Learned estimates of DFT results for real and hypothetical materials (not simulated directly)

Within ML-r2SCAN with HSE06 band edges, ScZn on GaN(10-10) (remark: this method failed a lab check) is found to have a Schottky barrier Φ_n of 0.65 eV.